# Properties predicted by machine learning for known or invented materials (not calculations)

* rhombohedral Pd3 Sn1 Y3 (space group R-3, No. 148): ML-DFT-r2SCAN L* value 75.5
* rhombohedral Bi6 O12 Se1 (space group R-3, No. 148), F_{O}: ML-DFT-HSE06 (remark: further charges may be stable) (0/+1) donor level below the conduction band 0.78 eV